Rough figures, taken from calculations and perturbed at random

Q: What does approximate HSE06 give for the 1NN complex of the Ti-on-Al substitution with an extra H atom between lattice sites in α-Al2O3?
A: The energy of the -1/-2 transition above the valence band top is 7.33 eV.

Q: What does approximate HSE06 give for a complex of a V_Hf vacancy and a H_i interstitial in HfZrO4 (Pc) (an ordered alloy)?
A: The ε(-1/-3) − E_V is 1.5 eV.

Task: estimate the approximate HSE06 result for the N_O-V_O pair in sinoite (Si2N2O).
Answer: thermodynamic +1/0 level above the valence band 2.12 eV

Q: What does approximate HSE06 give for one In atom in place of a host Hf atom and a single H interstitial side by side in monoclinic HfO2 (P21/c)?
A: The energy of the +1/0 transition above the valence band top is 0.35 eV.